Calculated results with some random noise added

Al (Fm-3m), Mo migration by the vacancy mechanism, fcc, on Al's site, paired with a vacancy of Al by approximate DFT-r2SCAN -> 3D migration barrier 2.46 eV
zinc-blende gallium monophosphide (F-43m, no. 216), interstitial hydrogen (H_i) diffusion, 1- charge state by approximate DFT-r2SCAN -> 3D migration barrier 0.02 eV
zinc-blende cadmium(II) telluride (F-43m, no. 216), interstitial hafnium (Hf_i) diffusion, 4+ charge state by approximate DFT-HSE06 -> 3D migration barrier 1.81 eV
bixbyite yttrium sesquioxide (Ia-3, no. 206), interstitial zirconium (Zr_i) diffusion, 4+ charge state by approximate DFT-HSE06 (remark: r2SCAN's barrier changed by -0.51 eV from the smaller supercell to the larger, so it may not be converged in the cell's size; In r2SCAN a form with the displaced host atom further from the guest, or the host further rearranged, lies up to 0.5 eV below the lowest compact form) -> 3D migration barrier 1.59 eV